Machine-learning estimates, not calculations

formula	symmetry	system	method	remark	result
zinc-blende ZnTe	-	substitutional W on the Zn site immediately neighbouring In on the Zn sublattice	ML-estimated HSE06	shallow levels aren't counted	thermodynamic charge transition level (+1/0) from the valence band 1.7 eV
zinc-blende GaAs	-	B_Ga-Be_i complex	ML-predicted HSE06	shallow levels aren't counted	transition level above valence band (+2/0) 0.78 eV
monoclinic HfO2	P21/c	nearest-neighbor pair of a Mn interstitial and Mg in place of one Hf atom	estimated HSE06	shallow levels aren't counted	thermodynamic +2/+1 level above the valence band 2.05 eV
InGaZnO4	P2/m	N occupying one O site directly beside the La_In substitutional defect, an ordered alloy	surrogate HSE06	shallow levels aren't counted	transition level above valence band (+2/0) 1.07 eV
α-quartz SiO2	-	single Be atom replacing Si directly beside Li at a site normally held by Si	estimated HSE06	shallow levels aren't counted	transition level above valence band (-1/-2) 3.53 eV
HfZrO4	Pc	single O vacancy as a nearest neighbour of an extra N atom between lattice sites, an ordered alloy	ML-HSE06	shallow levels aren't counted	transition level above valence band (+4/+3) 1.3 eV
wurtzite GaN	P63mc	interstitial Ga next to interstitial Ga	estimated HSE06	shallow levels aren't counted	ε(+5/+4) referenced to the valence band edge 0.84 eV
monoclinic ZrO2	-	tungsten atom occupying a zirconium site next to interstitial lithium	ML-estimated HSE06	shallow levels aren't counted	transition level for 0/-1 relative to the VBM 4.97 eV
anatase TiO2	-	complex of one Mg atom in place of a host Ti atom and a single Na atom replacing Ti at nearest-neighbour separation	surrogate HSE06	shallow levels aren't counted	transition level above valence band (+1/0) 1 eV
wurtzite AlN	-	complex of Ta at an Al site and a N vacancy	ML-predicted HSE06	shallow levels aren't counted	(-1/-2) level measured from the valence band maximum 5.36 eV
alpha-Al2O3	R-3c	nearest-neighbour configuration of the Zr_Al substitutional defect and Li occupying one Al site	estimated HSE06	shallow levels aren't counted	thermodynamic -1/-2 level above the valence band 7.14 eV
β-Ga2O3	C2/m	Ga vacancy paired with an O interstitial	ML-HSE06	shallow levels aren't counted	ε(0/-1) above the valence band maximum 1.78 eV
alpha-SnO	-	Zr on Sn's site next to interstitial Cl	ML-estimated HSE06	shallow levels aren't counted	transition level for +1/-1 relative to the VBM 0.47 eV
wurtzite ZnO	-	Te atom occupying an O site beside N replacing an O atom	surrogate HSE06	shallow levels aren't counted	transition level above valence band (+2/+1) 0.48 eV
hexagonal La2O3	P-3m1	single Cl atom replacing O adjacent to interstitial Fe	ML-predicted HSE06	shallow levels aren't counted	transition level above valence band (+2/+1) 3.26 eV
Si-I	-	nearest-neighbor pair of substitutional Fe on the Si sublattice and a B_Si substitution	ML-HSE06	shallow levels aren't counted	location of ε(0/-1) above the valence band edge 0.78 eV
bulk 2H-MoS2	-	Si on S's site next to interstitial H	surrogate HSE06	shallow levels aren't counted	transition level above valence band (+1/0) 0.03 eV
wurtzite BeO	-	Se on the O sublattice and an extra O atom between lattice sites side by side	ML-HSE06	shallow levels aren't counted	-2/-4 ionization level above the VBM 9.43 eV
quartz-type GeO2	-	first-neighbour pair formed by P at a site normally held by Ge and the Ca_Ge substitutional defect	surrogate HSE06	shallow levels aren't counted	(0/-1) level measured from the valence band maximum 2.14 eV